compound & symmetry & method & remark & result \\
\hline
PbTa$_2$O$_6$ & No. 162 & ML-HSE06 with spin-orbit coupling where it matters, over all directions & - & mean electron effective mass 1.14 m_e \\
film of ruthenium (0001) on magnesium fluoride (110) (rutile type) & - & ML-r2SCAN+rVV10 with HSE06 band edges & - & electron barrier 3.10 eV \\
TlSbSe3 & P2 & ML-r2SCAN+rVV10 & without LO-TO splitting & highest zone-center phonon frequency 248 cm-1 \\
crystalline HfMoN2 on amorphous SiO2 & - & ML-DFT-r2SCAN & a learned potential made the glass & unrelaxed work of separation 1.38 J/m² \\